Properties predicted by machine learning

Compound & Space group & Functional & Formation enthalpy [eV atom⁻¹] \\
\hline
BiSc$_7$Se$_{12}$ & C2/m, No. 12 & ML-hybrid DFT (HSE06) & -1.73 \\
HgMnGa$_4$S$_8$ & P$\bar{4}$, No. 81 & ML-DFT (r2SCAN) & -0.80 \\
Ni$_{11}$Ir & P4/nmm, No. 129 & ML-DFT (r2SCAN) & 0.02 \\
Sn$_2$C & I4$_1$/amd, No. 141 & ML-DFT (r2SCAN) & 0.25 \\